Surrogate-model predictions

At the surrogate r2SCAN+rVV10 level, ZrRu(111)/BiTi8O7(010) shows an interface separation energy of 2.99 J/m2.
According to surrogate r2SCAN+rVV10, TiAl(110)/Co3O4(100) (remark: this method failed a lab check: work of separation) has an interface separation energy of 5.87 J/m2.